Predictions of a model fitted to DFT for materials that may not exist (not first-principles results)

With ML-r2SCAN+rVV10, we obtain for ordered ZnTe0.5S0.5 (P4_12_12) (300 K) a phonon thermal conductivity of the isotopically pure crystal of 8.0 W m-1 K-1.
Calculations on Mg3Al2TeS5 (R3) (300 K) with ML-r2SCAN yield a phonon thermal conductivity of the isotopically pure crystal of 6.3 W m-1 K-1.
With ML-r2SCAN, we obtain for Li3RhO3 (R-3) an average lattice thermal conductivity κ_L at room temperature without isotope scattering (Boltzmann transport equation, r2SCAN) of 9.1 W m-1 K-1.
With ML-r2SCAN+rVV10, we obtain for AuCuIn2Te4 (I-4) (300 K) a phonon thermal conductivity of the isotopically pure crystal of 1.13 W m-1 K-1.
Calculations on Cr2O2S (R-3m) (300 K) with ML-r2SCAN yield a phonon thermal conductivity of the isotopically pure crystal of 37 W m-1 K-1.
With ML-r2SCAN+U, we obtain for La2O3 (F-43m) (at 300 K) a phonon thermal conductivity of the isotopically pure crystal of 8.8 W m-1 K-1.
Calculations on Al9Zn3InGa5Te15Pd (P-1) with ML-r2SCAN yield an average lattice thermal conductivity κ_L at room temperature without isotope scattering (Boltzmann transport equation, r2SCAN) of 3.10 W m-1 K-1.
Calculations on YIn(BO3)2 (R-3) (300 K) with ML-r2SCAN yield a phonon thermal conductivity of the isotopically pure crystal of 9.9 W m-1 K-1.
Calculations on CuAl2AsTe2 (I-4m2) (300 K) with ML-r2SCAN yield a phonon thermal conductivity of the isotopically pure crystal of 14.2 W m-1 K-1.
Calculations on KGaGe28P4 (F-43m) (temperature: 300) with ML-r2SCAN yield an average lattice thermal conductivity κ_L at room temperature without isotope scattering (Boltzmann transport equation, r2SCAN) of 4.7 W m-1 K-1.
Calculations on Ba3Cu2Te3O14 (P2_1/c) (300 K) with ML-r2SCAN yield a phonon thermal conductivity of the isotopically pure crystal of 2.09 W m-1 K-1.
Calculations on BaLaCoTaO6 (Pc) (300 K) with ML-r2SCAN+U yield a phonon thermal conductivity of the isotopically pure crystal of 2.87 W m-1 K-1.
Calculations on CrFeCo2Bi2O10 (Cm) (300 K) with ML-r2SCAN+U yield a phonon thermal conductivity of the isotopically pure crystal of 3.3 W m-1 K-1.
With ML-r2SCAN, we obtain for NiAl2O4 (P2_1/m) (300 K) a phonon thermal conductivity of the isotopically pure crystal of 18.3 W m-1 K-1.
Calculations on CaNbSi2O7 (C2) (300 K) with ML-r2SCAN yield a phonon thermal conductivity of the isotopically pure crystal of 3.8 W m-1 K-1.
With ML-r2SCAN+rVV10, we obtain for RaMgZnS3 (Pnma) (300 K) a phonon thermal conductivity of the isotopically pure crystal of 1.92 W m-1 K-1.